{"compound": "SnCdCu₂Se₂S₂", "space_group": "Fmm2", "system": "gadolinium incorporated on the copper sublattice, in the growth that favours it most", "method": "ML-r2SCAN with HSE06 band edges", "remark": "further charges may be stable", "midgap formation energy [eV]": 1.84}
{"compound": "Ge2P2Se6", "space_group": "P21/c", "system": "interstitial H", "method": "an ML model of the study of a defect (r2SCAN+rVV10, against HSE06's band edges)", "remark": "further charges may be stable", "defect formation energy E_f (EF at midgap, most favorable chemical potentials) [eV]": 1.35}
{"compound": "thallium metavanadate (TlVO₃)", "space_group": "P2₁/m", "system": "vanadium antisite on the thallium site, in the growth that favours it most", "method": "ML-r2SCAN with HSE06 band edges", "remark": "further charges may be stable", "midgap formation energy [eV]": 1.31}
{"compound": "ZnCu₂SiSe₂S₂", "space_group": "C2", "system": "aluminum incorporated on the zinc sublattice, in the growth that favours it most", "method": "ML-r2SCAN with HSE06 band edges", "remark": "further charges may be stable", "midgap formation energy [eV]": 0.95}